Estimates for ideal, clean interfaces

the SrGa<sub>4</sub>(101) [I4/mmm]/GeSb<sub>2</sub>Te<sub>4</sub>(0001) [R-3m] interface was studied in ML-estimated r2SCAN+rVV10 (remark: this method failed a lab check: work of separation), where its work of separation equals 0.83 J/m².

Within ML-estimated r2SCAN+rVV10, the Pd<sub>3</sub>B(001) [Pnma]/GaN(11-20) [P6<sub>3</sub>mc] interface (remark: this method failed a lab check: work of separation) is found to have a work of separation of 2.06 J/m².

Within ML-estimated r2SCAN+rVV10, the ScSi(010) [Cmcm]/Pd(111) [Fm-3m] interface is found to have a work of separation of 3.9 J/m².

the Pd<sub>16</sub>S<sub>7</sub>(110) [I-43m]/Ag<sub>3</sub>Sn(001) [Pmmn] interface was studied in ML-estimated r2SCAN+rVV10, where its work of separation equals 2.27 J/m².

the LuMg(111) [Pm-3m]/Ta<sub>2</sub>N(0001) [P-31m] interface was studied in ML-estimated r2SCAN+rVV10, where its work of separation equals 3.79 J/m².

the ZrTe<sub>2</sub>(0001) [P-3m1]/Pd<sub>2</sub>B(010) [Pnnm] interface was studied in ML-estimated r2SCAN+rVV10, where its work of separation equals 1.06 J/m².

the TiGa<sub>3</sub>(101) [I4/mmm]/Al<sub>2</sub>TiO<sub>5</sub>(010) [Cmcm] interface was studied in ML-estimated r2SCAN+rVV10 (remark: this method failed a lab check: work of separation), where its work of separation equals 1.23 J/m².

Im-3m Ir3Ge7(100) on Pm-3m MgPd(100) was studied in ML-estimated r2SCAN+rVV10, where its work of separation equals 2.82 J/m².

Within ML-estimated r2SCAN+rVV10, the Y<sub>2</sub>C<sub>3</sub>(100) [I-43d]/La<sub>2</sub>O<sub>2</sub>Se(01-11) [P-3m1] interface (remark: this method failed a lab check: work of separation) is found to have a work of separation of 1 J/m².

Within ML-estimated r2SCAN+rVV10, P-3m1 Ni2In3(0001) on I41/a CaWO4(112) (remark: this method failed a lab check: work of separation) is found to have a work of separation of 0.61 J/m².

the TiS<sub>2</sub>(0001) [P-3m1]/WSe<sub>2</sub>(0001) [P6<sub>3</sub>/mmc] interface was studied in ML-estimated r2SCAN+rVV10, where its work of separation equals 0.39 J/m².

Within ML-estimated r2SCAN+rVV10, Ni(001) on Ta-ended TaB2(0001) (aluminium diboride structure) (remark: this method has passed no lab check, and failed one on pairs that react) is found to have a work of separation of 5.43 J/m².